Calculated results with some random noise added

At the approximate hybrid DFT (HSE06) level, the La-Nb pair (La_Hf–Nb_Hf) in baddeleyite-type hafnium oxide (remark: the host may rearrange around La_Hf(+1)) shows a complex binding energy (positive if bound) for La_Hf^• + Nb_Hf^• → (La_Hf–Nb_Hf)^•• of 0.43 eV.